Estimates from a network trained on simulations for real and hypothetical materials (not calculations).

Crystal  Symmetry  System  Functional  Result
intermetallic SrYZn10Pd4(010) slab  No. 25  -  ML-r2SCAN  surface energy 1.07 J/m2
BaLuCuSe2S  No. 63  at 300 K  ML-r²SCAN+rVV10  isotopically pure lattice thermal conductivity 2.90 W/(m K)